The following values are all machine-learning estimates of the named functional's results, rather than calculations or measurements. Some random noise has been added.

Density functional theory with estimated r²SCAN puts the dopant segregation energy (best interface site relative to the semiconductor interior, negative if the interface is preferred) for a substitutional aluminum atom at the interface that SiGe(110) forms with YSi (remark: an idealized interface) at about -0.40 eV.
Question: For a W–Ti defect pair (W_Si–Tiᵢ) in 4H-silicon carbide, what is the complex binding energy for neutral pair from neutral constituents (> 0 is attractive) in estimated HSE? Answer: 3.04 eV.
The estimated r²SCAN result for the interface segregation energy (lowest-energy interface site minus semiconductor bulk site) of boron at an interstitial site at the interface between YGa and Si(111) (remark: an idealized interface) is -4.9 eV.
When an interface between amorphous Sc₀.₉Al₀.₁O₁.₅ and Si(001) containing an interstitial zirconium atom (remark: an idealized interface; a learned potential made the glass) is treated with estimated r²SCAN, the segregation energy per dopant atom is about -3.8 eV.
As for nitrogen substituting for Ge at the plane of contact between Lu₃Si₅ and Ge(110) (remark: an idealized interface), the segregation energy (energy change on moving the dopant from inside the semiconductor to its most stable interface site) with estimated r²SCAN comes out at about -3.00 eV.
If estimated HSE is used for H on Sb's site next to interstitial Li in zinc-blende GaSb (F-43m), the resulting binding energy Eb (positive = bound) for neutral defects is about 1.31 eV.
Evaluating the pairing energy (positive means attraction) for neutral defects for the Nb–Sc complex (Nb_Si–Sc_Si) in diamond cubic Si (Fd-3m) with estimated HSE gives 3.5 eV.
In this work, the binding energy for neutral pair from neutral constituents (positive if bound) for Fe on Cd's site next to Zn on Cd's site in zinc-blende CdTe (F-43m) at the estimated HSE level is 0.6 eV.
For a Be-for-Ge substitution next to an interstitial S atom (Be_Ge–S_i) in zinc-blende SiGe (F-43m, ordered alloy), the estimated HSE binding energy (positive if they attract) (between neutral defects) is 1.8 eV.
As for CaSi on Ge(110) with one iron atom in an interstitial position at the interface (remark: an idealized interface), the interface segregation energy with estimated r²SCAN comes out at -0.9 eV.
